This document contains no calculations or measurements, only machine-learned estimates of what each named method would give. Some random noise has been added.

Surrogate HSE06 puts the pairing energy (isolated neutral defects minus neutral pair, positive if bound) for substitutional Sc on the Si site and a single Ni atom replacing Si on neighbouring sites in orthorhombic Si2N2O at 1.0 eV.
For the binding energy (separated minus paired, all defects neutral) for a complex of the Ba-on-Al substitution and a vacant Al site at nearest-neighbour separation in rhombohedral LaAlO3, the surrogate HSE06 value is 1.2 eV.
With the surrogate HSE06 functional, the defect-defect binding energy for interstitial Nb and As substituting for Ce in adjacent positions in the fluorite CeO2 lattice (remark: all defects neutral) works out to 2.8 eV.
Note on the 1NN complex of one Sn atom in place of a host Sc atom with Sb occupying one O site in bixbyite Sc2O3 (remark: all defects neutral): pairwise binding energy with surrogate HSE06 is 2.8 eV.
Based on surrogate HSE06, the pair dissociation energy (energy needed to split the neutral pair into isolated neutral defects) for the Ga monovacancy and B occupying one Zn site on neighbouring sites in crystalline InGaZnO4, with Ga and Zn ordered in rows is estimated at 3.1 eV.
In surrogate HSE06, the pairwise binding energy associated with the In-on-N substitution with the Fe_i defect as its nearest neighbour in Si2N2O (Cmc21) (remark: all defects neutral) is about 4.6 eV.
Note on an interstitial Sc atom with Al at an interstitial site as its nearest neighbour in tetragonal SrTiO3: pair binding energy (neutral charge states, negative if unbound) with surrogate HSE06 is -0.20 eV.
For the Zr interstitial paired with interstitial Cu at nearest-neighbour distance in bulk 2H-MoS2 (remark: all defects neutral), surrogate HSE06 gives the pairwise binding energy as 0.8 eV.
Next is a single Ca atom replacing Mo and the Zn interstitial on neighbouring sites in MoS2 (P63/mmc), where surrogate HSE06 puts the pairing energy (isolated neutral defects minus neutral pair, positive if bound) at about 2.1 eV.
The binding energy (energy released when two neutral defects form a neutral pair) that surrogate HSE06 assigns to one Ga atom in place of a host Si atom with an interstitial B atom as its nearest neighbour in 4H-SiC is about 3.4 eV.
According to surrogate HSE06, the defect binding energy (pair and separate parts all uncharged, positive means bound) for the nearest-neighbour pair of Bi substituting for O and one Al atom in place of a host Sc atom in Sc2O3 equals 0.4 eV.
At the surrogate HSE06 level, the binding energy (neutral pair relative to its separate neutral parts, positive if bound) for the Ca_C substitutional defect next to one Ti atom in an interstitial position in diamond is about 7.53 eV.
